Neural-network predictions for known or invented materials (not calculations).

1. Nb2La2O7Cl2 in P42/m: ML-r2SCAN estimated band gap 3.06 eV
2. Hg0.3125Zn0.4375Cd0.25S/GaAs on AlAs0.625P0.375(001): ML-HSE06 with spin–orbit coupling (remark: this method failed a lab check) electron barrier from the first layer into the second 0.69 eV
3. GeO2 in P3221, Cr-on-Ge substitution (Cr_{Ge}): ML-HSE06 (remark: further charges may be stable) transition level above valence band (+1/0) 2.02 eV
4. PaCl4 in I41/amd: ML-r2SCAN+rVV10 mean electron mass 13.8 m_e
5. SnSc2Te in P63/mmc: ML-LDA bulk modulus 72 GPa
6. Si3Sb4Se2S12 in Cm, neutral Se vacancy (V_{Se}), Se-rich conditions: ML-r2SCAN+rVV10 defect formation energy 1.19 eV
7. TaTi4B6 in Cmmm, (0 4 1) slab: ML-r2SCAN work function 4.23 eV
8. Pn-3m Cu2O(110) on Pbcn Rh2O3(001): ML-r2SCAN+rVV10 (remark: this method failed a lab check) work of separation 2.10 J/m²
9. RuAl(110)/LaScO3(001) (orthorhombic perovskite type): ML-r2SCAN+rVV10 (remark: this method failed a lab check) work of separation 1.66 J/m²
10. Ir6Co5V in Immm: ML-r2SCAN estimated band gap 0.00 eV
11. TmNaTe2 in R-3m: ML-r2SCAN and r2SCAN+rVV10 electronic permittivity 6.57
12. Mn2Ca2C2N in C2/m: ML-r2SCAN phonon-limited resistivity at 300 K 59 μΩ cm
13. TiHfMg2N4 in R-3m, (01-18) slab: ML-PBEsol ionization energy 4.14 eV
14. Li2B12H12 in Fm-3: ML-r2SCAN (remark: without LO-TO splitting) top optical phonon 2704 cm-1
15. amorphous Co-Sb-Ge-Si (18 at.% Sb, 9 at.% Ge and 3 at.% Si, balance Co): ML-r2SCAN+D3 (remark: a learned potential made the glass) formation energy -1.43 eV/atom
16. YIr2/AlP(110) Schottky contact: ML-r2SCAN interface energy 0.58 J/m²
17. Pnna GeAsSe(001) on Fm-3m CoSi2(110), fit 4: ML-r2SCAN+rVV10 (remark: this method failed a lab check) work of separation 0.88 J/m²
18. Al3Ca on amorphous SiO2: ML-r2SCAN (remark: a learned potential made the glass) unrelaxed work of separation 1.60 J/m²
19. TiV2O10P2 in P21/c: ML-r2SCAN+U and HSE06 electronic permittivity 3.81
20. La in P63/mmc, single tantalum impurity atom: ML-r2SCAN heat of solution from its element 1.49 eV
21. Au8Fe4Ti in I4/mmm, (1 1 0) slab: ML-RPBE adsorption energy of O by RPBE 0.10 eV
22. ThPu2Ba4Sb2O15 in P21/c, N-on-Sb substitution (N_{Sb}), in the growth regime where the defect forms most readily: ML-r2SCAN with HSE06 band edges (remark: further charges may be stable) formation energy with Fermi level in mid gap 4.94 eV
23. Sc5Co2Ge6Ir9 in Immm: ML-r2SCAN mean linear thermal expansion at 300 K 8.7 ppm/K
24. amorphous Hf35.2Mg7.2O17.9N39.8: ML-r2SCAN (remark: a learned potential made the glass) static dielectric constant 24.1
25. L12 Rh3Nb, (1 0 0) slab: ML-r2SCAN work function 4.51 eV
26. amorphous Sb47Sn33Al20 oxide: ML-r2SCAN (remark: a learned potential made the glass) static dielectric constant 13.4
27. MgF2 in Fm-3m, interstitial H atom (H_{i}): ML-r2SCAN with HSE06 band edges (remark: further charges may be stable) transition level above valence band (+1/0) 6.58 eV
28. ZnSrF4 in Cmc21, Sc-on-Zn substitution (Sc_{Zn}), in the growth regime where the defect forms most readily: ML-r2SCAN with HSE06 band edges (remark: further charges may be stable) formation energy with Fermi level in mid gap -0.95 eV
29. C in P63/mmc, single copper impurity atom: ML-r2SCAN+rVV10 heat of solution from its element 6.87 eV
30. interface of GaP with ZnSe0.9375S0.0625, coherently strained to (001)-oriented GaSb: ML-HSE06 with spin–orbit coupling (remark: this method failed a lab check) electron barrier from the first layer into the second 0.31 eV
31. ZnNb2Ta in P4mm: ML-r2SCAN+rVV10 energy of formation -0.02 eV/atom
32. amorphous Te-Zr-Se (41 at.% Zr and 9 at.% Se, balance Te): ML-r2SCAN with HSE06's shift (remark: a learned potential made the glass; this method failed a lab check) estimated Tauc gap 1.67 eV